# Neural-network predictions for known or invented materials (not first-principles results)

compound; method; remark; n-type Schottky barrier height [eV]
AlN (101̄0)/Nb₂Se₃ interface; ML-r2SCAN with HSE06 band edges; this method failed a lab check; 2.88
InP (001)/LaGa₂ interface; ML-r2SCAN with HSE06 band edges; this method failed a lab check; 0.08
Ge (111)/LaZn₅ interface; ML-r2SCAN with HSE06 band edges; this method failed a lab check; 0.44
CdZnTe₂ (110)/ZrIr₃ interface; ML-r2SCAN with HSE06 band edges; this method failed a lab check; 0.51